Surrogate-model predictions

| formula | space group | system | method | remark | result |
|---|---|---|---|---|---|
| rutile GeO2 | - | Sb on Ge's site next to Zn on Ge's site | ML-predicted HSE06 | shallow levels aren't counted | 0/-1 thermodynamic level below the CBM 2.85 eV |
| hexagonal La2O3 | - | complex of a Be_La substitution and nitrogen on the oxygen site | ML-estimated HSE06 | - | binding energy (positive if they attract) (Be_La(-2) + N_O(-1) → Be_La–N_O(-3)) 0 eV |
| alpha-quartz SiO2 | P3221 | nearest-neighbor pair of a V_Si vacancy and Ba substituting for Si | estimated HSE06 | - | binding energy, neutral complex from neutral partners 4.95 eV |
| diamond-cubic Ge | - | nearest-neighbor pair of an extra, interstitial O atom and a Cl atom at an interstitial site | surrogate HSE06 | - | energy released by the reaction Cl_i(+1) + O_i(0) → Cl_i–O_i(+1) 0.62 eV |
| wurtzite AlN | P63mc | nearest-neighbor pair of a Cr interstitial and substitutional O on the N sublattice | ML-HSE06 | shallow levels aren't counted | +2/+1 ionization level above the VBM 2.84 eV |
| α-Al2O3 | R-3c | nearest-neighbour pair of Sr substituting for Al and one H atom in an interstitial position | ML-predicted HSE06 | shallow levels aren't counted | +1/0 thermodynamic level (from VBM) 0.82 eV |
| MgO | Fm-3m | complex of carbon substituting for oxygen and a chromium atom at an interstitial site | estimated HSE06 | shallow levels aren't counted | thermodynamic charge transition level (+5/+4) from the valence band 0.89 eV |
| litharge-type SnO | - | Mg(i) in the +2 charge state | ML-estimated r2SCAN | - | migration energy 0.69 eV |
| hexagonal GaN | - | P_Ga substitutional defect with W on the Ga sublattice as its nearest neighbour | ML-predicted HSE06 | - | binding energy for all-neutral constituents 0.82 eV |
| β-Ga2O3 | - | complex of an interstitial Be atom and a single Ag atom replacing Ga at nearest-neighbour separation | ML-HSE06 | - | binding energy (positive if they attract) (Fermi level at mid-gap) 2.39 eV |
| tetragonal SrTiO3 | - | Sc in place of one Ti atom beside substitutional Cu on the Ti sublattice | ML-predicted HSE06 | shallow levels aren't counted | -1/-2 ionization level above the VBM 0.64 eV |
| 4H-SiC | P63mc | Be substituting for Si adjacent to the vanadium interstitial | ML-predicted DFT-HSE06 | - | pairing energy (Fermi energy at the conduction band edge, positive = bound) 1.46 eV |
| bulk 2H-MoS2 | - | Cl on the S site beside substitutional Be on the Mo sublattice | surrogate HSE06 | shallow levels aren't counted | ε(-1/-2) − E_V 0.87 eV |
| cubic CaF2 | - | complex of substitutional Ba on the Ca site and Na at a site normally held by Ca at nearest-neighbour separation | estimated HSE06 | - | binding energy associated with Ba_Ca(0) + Na_Ca(0) → Ba_Ca–Na_Ca(0) 0.53 eV |
| bixbyite Sc2O3 | - | Mo on Sc's site next to N on O's site | ML-predicted HSE06 | - | neutral binding energy 3.05 eV |
| c-BN | - | Cu_B-N_i pair | ML-predicted HSE06 | shallow levels aren't counted | ε(-1/-2) above the valence band maximum 4.04 eV |
| zinc-blende CdTe | - | tungsten atom occupying a cadmium site beside hafnium at a cadmium site | ML-HSE06 | - | binding energy with the Fermi level at mid-gap -0.03 eV |
| diamond cubic Si | Fd-3m | nearest-neighbor pair of substitutional Pt on the Si sublattice and Ag at a Si site | ML-estimated HSE06 | shallow levels aren't counted | E(+1/0) − E_VBM 0.3 eV |
| monoclinic HfO2 | P21/c | As_O-Sc_Hf complex | ML-HSE06 | shallow levels aren't counted | energy of the +2/+1 transition below the conduction band bottom 3.23 eV |
| zinc blende ZnS | - | vanadium hopping between interstitial positions, 3+ charge state | ML-r2SCAN | - | migration barrier 1.31 eV |
| monoclinic ZrO2 | - | Ba on Zr's site next to interstitial Be | ML-predicted HSE06 | shallow levels aren't counted | ε(0/-2) − E_V 4.65 eV |
| zinc-blende InP | F-43m | complex of substitutional Ga on the P sublattice and a Se atom occupying a P site | ML-predicted HSE06 | shallow levels aren't counted | +2/+1 charge-state transition energy above the VBM 0.26 eV |
| InGaZnO4 | P2/m | Mn interstitial immediately neighbouring substitutional Ti on the Zn site, an ordered alloy | ML-estimated HSE06 | shallow levels aren't counted | E(+4/+3) − E_VBM 1.47 eV |
| Hf0.5Zr0.5O2 in hafnia's polar orthorhombic form, with Hf and Zr in alternate (001) planes | - | Ta substituting for Hf and the Cr interstitial side by side | surrogate HSE06 | - | binding energy evaluated at the host's own trapped hole's level -0.8 eV |